an In0.25Al0.75As0.1875P0.8125/AlAs1−xPx (x = 0.4375) heterostructure, strained to AlAs0.9375Sb0.0625 (001) was studied in ML-HSE06 with spin–orbit coupling (remark: this method failed a lab check), where its hole barrier from the first layer into the second equals -0.05 eV.
an InxGa1−xAs (x = 0.6875)/In0.375Al0.5625Ga0.0625As0.9375P0.0625 heterostructure, strained to InP (110) was studied in ML-HSE06 with spin–orbit coupling (remark: this method failed a lab check), where its hole barrier from the first layer into the second equals 0.34 eV.